Estimates for ideal, clean interfaces

TbHg(100) on top of Fe2B(001) by ML-r²SCAN+rVV10 → work of interfacial separation 4.1 J/m2
TiSe2(0001) on top of HfIr3(111) by ML-r²SCAN+rVV10 → work of interfacial separation 1.8 J/m2
ThCl4(100) on top of BaF2(111) by ML-r²SCAN+rVV10 → work of interfacial separation 0.2 J/m2
Pnma NiSi(001) on Pnnm FeP2(010) by ML-r²SCAN+rVV10 (remark: this method failed a lab check: work of separation) → work of interfacial separation 3 J/m2
Sb2TeSe2(0001) on top of Zn2PN3(100) by ML-r²SCAN+rVV10 → work of interfacial separation 0.5 J/m2
LiTl(111) on top of GaSb(110) by ML-r²SCAN+rVV10 (remark: this method failed a lab check: work of separation) → work of interfacial separation 1 J/m2
Rh(111) on top of tetragonal BaTiO3(110) by ML-r²SCAN+rVV10 (remark: this method failed a lab check: work of separation) → work of interfacial separation 1.4 J/m2
Fm-3m TaC(100) on Cmcm VB(111) by ML-r²SCAN+rVV10 → work of interfacial separation 3.1 J/m2
Rh(100) on top of NbAs(103) by ML-r²SCAN+rVV10 → work of interfacial separation 3.8 J/m2
Co2MnSn(100) on top of WN(0001) by ML-r²SCAN+rVV10 → work of interfacial separation 5.7 J/m2
hexagonal La(0001) on top of BiOCl(001) by ML-r²SCAN+rVV10 (remark: this method failed a lab check: work of separation) → work of interfacial separation 0.9 J/m2
CdBr2(0001) on top of MnPS3(001) by ML-r²SCAN+rVV10 → work of interfacial separation 0.2 J/m2